To the reader: each result here is what a machine-learned model estimates the named functional would give, not a calculation or measurement. Some random noise has been added.

Turning to Se on C's site next to interstitial B in C (Fd-3m), the estimated HSE06 Eb (positive = bound) for neutral defects amounts to about 2.0 eV.
The predicted binding energy (positive if they attract) (between neutral defects) for the gold interstitial complexed with manganese incorporated on the cerium sublattice in ceria (CeO2), using estimated HSE06, is about 2.8 eV.
Using estimated HSE06, we find that the binding energy (positive if they attract) (between neutral defects) for a Se atom occupying a S lattice site adjacent to interstitial Au in 2H-MoS2 is 0.2 eV.
Q: What is the estimated HSE06 pairing energy for neutral pair from neutral constituents (positive if bound) for Al replacing Ga next to Mo in an interstitial position in GaN (gallium nitride)? A: about 0.7 eV.
Note that the estimated HSE06 binding energy E_b (neutral defects, positive means attraction) for N on Te's site next to interstitial C in ZnTe (F-43m) is 3.89 eV.
For reference, the estimated HSE06 pair binding energy (neutral pair from neutral constituents, energy cost of separating the pair) for a pair made of a Cd vacancy defect and a Ta interstitial defect (Vac_Cd–Ta_i) in cadmium telluride (CdTe) is about 3.92 eV.
Within estimated HSE06, the pairing energy (isolated neutral defects minus neutral pair, positive if bound) for a single As atom replacing W as a nearest neighbour of F occupying one Se site in 1L WSe₂ comes to 2.23 eV.
Next is a defect pair of the Mn interstitial and Sb substituting for Ga in GaP, where estimated HSE06 puts the binding energy E_b (energy cost of separating the pair) for neutral defects at 1.06 eV.
If estimated HSE06 is used for the Va<sub>O</sub>–C<sub>Hf</sub> center in HfO<sub>2</sub> (Pca2<sub>1</sub>), the resulting binding energy of the complex (positive means attraction) for neutral defects is 0.06 eV.
For a complex of niobium at the hafnium position and tin at the hafnium position in o-hafnium oxide (#29), the binding energy (positive if they attract) (between neutral defects) expected from estimated HSE06 is 0.80 eV.
For Na on Ce's site next to interstitial Nb in ceria (CeO2) (Fm-3m), the complex binding energy (neutral pair from neutral constituents, positive means attraction) expected from estimated HSE06 is 5.5 eV.
When a pair made of an aluminum substitutional on silicon and a silver substitutional on silicon in zircon-type ZrSiO4 is treated with estimated HSE06, the Eb (positive if bound) for neutral pair from neutral constituents is 0.23 eV.
Method: estimated HSE06; property: binding energy (energy released on pairing) for neutral pair from neutral constituents; structure: a defect pair of a Zn vacancy defect and a C interstitial defect in zinc blende ZnTe; value: 2.5 eV.
Modelling a Pd–W defect pair (Pd_W–W_i) in 2H-WS2 with estimated HSE06, one finds that the complex binding energy for neutral defects (positive means attraction) is 2.15 eV.
In the estimated HSE06 description of the Mn–W complex (Mnᵢ–W_Ti) in rutile titanium dioxide (P4₂/mnm, No. 136), the binding energy E_b for neutral pair from neutral constituents (> 0 is attractive) is about 1.91 eV.
Q: What is the estimated HSE06 binding energy (positive if they attract) (between neutral defects) for Pd on Zn's site next to Se on S's site in zinc-blende ZnS (F-43m)? A: 0.6 eV.
